Estimated by a model fitted to DFT

Within ML-hybrid DFT (HSE06), a defect pair of a copper interstitial defect and a carbon atom occupying an arsenic lattice site in aluminium arsenide is found to have a binding energy (C_As′ + Cu_i^{•} ⇌ (C_As-Cu_i)^{×}, energy cost of separating the pair) of 0.64 eV.